These calculated values have been blurred a little, so none is exact

IGZO (InGaZnO4) (P2/m), complex of F in an interstitial position and O-site F (F_i–F_O), chemically ordered alloy; approximate DFT-HSE06; (+1/+2) thermodynamic transition level above the valence band edge: 0.45 eV
cubic yttria (Ia-3), complex of H in an interstitial position and O-site N (H_i–N_O); approximate DFT-HSE06 (remark: the host may rearrange around N_O–H_i(+5); N_O–H_i(+5) may not be converged); E_bind (Fermi level at the host's own trapped hole's level, isolated defects minus complex): -1.44 eV
YF3 (Pnma), Fe migration by the interstitial mechanism, orthorhombic, charge +3, unpaired electrons: 5; approximate DFT-HSE06; migration barrier along [0 1 0]: 1.7 eV
hexagonal lanthana (P-3m1), complex of La-site Hf and O-site F (Hf_La–F_O); approximate DFT-HSE06; (+1/+2) thermodynamic transition level below the conduction band edge: 1.16 eV